{"formula": "monoclinic Nb₂GaZn₆", "sg": "C2/m, No. 12", "xc": "ML-r²SCAN", "reflectance dip wavelength [nm]": 475}